Estimated by a model fitted to DFT

- wurtzite GaN, Cl at a site normally held by N adjacent to the Ga_i defect: estimated HSE06 binding energy for Cl_N(+2) + Ga_i(+1) → Cl_N–Ga_i(+3) -1.08 eV
- bixbyite In2O3, Al_In-P_In complex: surrogate HSE06 binding energy when E_F lies at mid-gap 0.35 eV
- α-quartz SiO2, Y on Si's site next to interstitial Be: estimated HSE06 binding energy of the neutral pair 4.16 eV
- HfZrO4 (Pc), La on Zr's site next to Sc on Hf's site, an ordered alloy: surrogate HSE06 Fermi-level-dependent binding energy at the host's own trapped hole's level 0.94 eV
- zinc-blende CdTe, Sc on Cd's site next to Zn on Cd's site: ML-predicted HSE06 binding energy (positive if they attract) (Fermi level at the valence band's top) 0.04 eV
- alpha-quartz GeO2, nearest-neighbour pair of substitutional Lu on the Ge site and the Nb_Ge substitutional defect: ML-HSE06 equilibrium binding energy at mid-gap 1.03 eV
- wurtzite BeO, W_Be substitution beside a P atom occupying an O site: ML-predicted HSE06 binding energy (positive if they attract) (P_O(-1) + W_Be(0) → P_O–W_Be(-1)) 1.51 eV
- germanium, complex of Te occupying one Ge site and F at an interstitial site at nearest-neighbour separation: estimated HSE06 complex binding energy with E_F at the valence band's top 0.55 eV
- theta-Al2O3, complex of Re on the Al sublattice and the K-on-Al substitution at nearest-neighbour separation: estimated HSE06 binding energy with pair and constituents neutral 5.08 eV
- cubic ZnS, Ag atom occupying a Zn site next to Na on the Zn site: ML-predicted HSE06 binding energy (positive if they attract) (Ag_Zn(+1) + Na_Zn(-1) → Ag_Zn–Na_Zn(0)) 0.52 eV
- crystalline InGaZnO4, with Ga and Zn ordered in rows, aluminum on the gallium site paired with calcium in place of one indium atom: ML-estimated HSE06 binding energy (positive if they attract) (Al_Ga(0) + Ca_In(0) → Al_Ga–Ca_In(0)) 0 eV
- 4H-SiC, first-neighbour pair formed by the F_C substitutional defect and the Ti_C substitutional defect: ML-predicted HSE06 charge-neutral pair binding energy 1.74 eV
- monoclinic HfO2, silicon on the hafnium site paired with tellurium replacing an oxygen atom: ML-HSE06 pair binding energy (Si_Hf(0) + Te_O(+4) → Si_Hf–Te_O(+4)) 3.15 eV
- cubic GaAs, Al on Ga's site next to F on As's site: ML-HSE06 pair binding energy for a Fermi level at the conduction band's bottom 0.61 eV
- HfSiO4 (I41/amd), complex of Mg substituting for Hf and a vacant Hf site: ML-HSE06 binding energy at E_F = mid-gap -2.07 eV
- monoclinic Ga2O3, Ti_Ga substitution next to a nitrogen interstitial: estimated HSE06 defect-pair binding energy for Ti_Ga(+1) + N_i(0) → Ti_Ga–N_i(+1) 0.18 eV
- diamond, Sn at a site normally held by C directly beside the Cr interstitial: surrogate HSE06 binding energy of the -1 complex 1.52 eV
- cubic Y2O3 (Ia-3), K interstitial in the first coordination shell of one Ni atom in place of a host Y atom: estimated HSE06 complex binding energy, Ni_Y(-2) + K_i(+1) → Ni_Y–K_i(-1) 1.21 eV
- In0.5Ga0.5As, with In and Ga in alternate (001) planes (the real alloy is mostly random), Al on In's site next to Zn on In's site: surrogate HSE06 neutral complex dissociation energy -0.04 eV
- orthorhombic Si2N2O, B_Si-Na_i complex: surrogate HSE06 binding energy associated with B_Si(0) + Na_i(+1) → B_Si–Na_i(+1) 0.58 eV
- cuprite Cu2O, single Sc atom replacing Cu adjacent to the Cr_i defect: ML-predicted HSE06 energy lowering upon pairing, Sc_Cu(0) + Cr_i(0) → Sc_Cu–Cr_i(0) 0.5 eV
- 2H-MoS2 (P63/mmc), 1NN complex of a single F interstitial with Ti substituting for Mo: ML-estimated HSE06 binding energy for E_F pinned at the valence band's top 0.4 eV
- diamond cubic Si (Fd-3m), Ni_i-Ni_i pair: ML-estimated HSE06 neutral complex dissociation energy 0.12 eV
- wurtzite AlN, Ge_Al-Sn_Al complex: ML-HSE06 defect-pair binding energy for Ge_Al(+1) + Sn_Al(-1) → Ge_Al–Sn_Al(0) 0.68 eV